| formula | space group | case | theory | defect formation energy [eV] |
|---|---|---|---|---|
| HfPd2 intermetallic | I4_1/amd | neutral palladium vacancy, at the Pd-rich extreme | ML-r²SCAN | 2.21 |
| Sr3Cu2O7 (strontium copper oxide) | I4/mmm | neutral oxygen vacancy, at the O-rich extreme | ML-r²SCAN+U | -0.29 |
| Ca6InN5 (calcium indium nitride) | P6_3/mcm | neutral calcium vacancy, at the Ca-rich extreme | ML-r²SCAN | 4.65 |
| Pt3B8S14 | P-3 | neutral platinum vacancy, at the Pt-rich extreme | ML-r²SCAN+rVV10 | 1.42 |
| half-Heusler TbNiBi | - | neutral nickel vacancy, at the Ni-rich extreme | ML-r²SCAN | 0.37 |
| CaNd2Co2Si3O12 | I41/acd | neutral O vacancy, O-rich | ML-r²SCAN+U | 6.14 |
| Sr3CO4 | Pmma | neutral oxygen vacancy, at the O-rich extreme | ML-r²SCAN | 5.56 |
| Sr5Tl2Bi5 intermetallic | C2/m | neutral bismuth vacancy, at the Bi-rich extreme | ML-r²SCAN+rVV10 | 0.66 |
| Th10AgPdSe8 | Pbcm | neutral Se vacancy, Se-rich | ML-r²SCAN+rVV10 | 4.43 |
| LiSrAs | P42/mmc | neutral As vacancy, As-rich | ML-r²SCAN | 4.06 |
| YMgCu2Si2 (yttrium magnesium copper silicide) | P-3m1 | neutral yttrium vacancy, at the Y-rich extreme | ML-r²SCAN | 4.33 |
| Er2AuAs (erbium gold arsenide) | Cmcm | neutral gold vacancy, at the Au-rich extreme | ML-r²SCAN+rVV10 | 2.11 |
| Pb2ZrO6 (lead zirconium oxide) | Pbcn | neutral oxygen vacancy, at the O-rich extreme | ML-r²SCAN | 1.86 |
| NaRhTe2 (sodium rhodium telluride) | P-3m1 | neutral rhodium vacancy, at the Rh-rich extreme | ML-r²SCAN+rVV10 | 2.05 |
| BiCo2ScO6 (bismuth cobalt scandium oxide) | R3 | neutral oxygen vacancy, at the O-rich extreme | ML-r²SCAN | 3.48 |
| DyAgSi (dysprosium silver silicide) | P6_3mc | neutral silver vacancy, at the Ag-rich extreme | ML-r²SCAN | 1.15 |